README: all listed values are machine-learned estimates of what the stated method would give and should not be cited as calculations or measurements. Some random noise has been added.

The surrogate HSE06 number for the binding energy of the 1NN complex of As occupying one O site with a single Sn atom replacing Ti in TiO2 (I41/amd) (remark: all defects neutral) is -0.27 eV.
Evaluating the binding energy (drop in energy from two distant neutral defects to one neutral pair) for the nearest-neighbour pair of an extra Sc atom on the monolayer and Be occupying one W site in monolayer WSe2 with surrogate HSE06 gives 4.5 eV.
The surrogate HSE06 value of the defect binding energy (pair and separate parts all uncharged, positive means bound) for the Mo_i defect in the first coordination shell of the O monovacancy in zircon, ZrSiO4 is 3.1 eV.
Checked the surrogate HSE06 capture energy (drop in energy on adding one neutral interstitial to the neutral cluster) for an interstitial Cu atom held at a vacancy with one N on neighbouring lattice sites in germanium and got about 3.4 eV.
The surrogate HSE06 functional places the pair stabilization energy (energy saved by combining two neutral defects into a neutral complex) for the 1NN complex of an interstitial N atom with the C-on-O substitution in monoclinic ZrO2 at 4.51 eV.
Our surrogate r2SCAN+rVV10 estimate of the relaxed work of separation (cost per unit area of detaching the film, with the impurity on the more favourable face) for the Cd(0001)/B-ended CuAl2-type Ta2B(001) boundary decorated with 1/4 ML of C (remark: this method has passed no lab check, and failed one on pairs that react) is about 1.7 J/m2.
The surrogate HSE06 pair binding energy for the Be-on-Si substitution immediately neighbouring the Ta interstitial in SiGe, ordered as zinc blende (the real alloy is random) (remark: all defects neutral) is 2.12 eV.
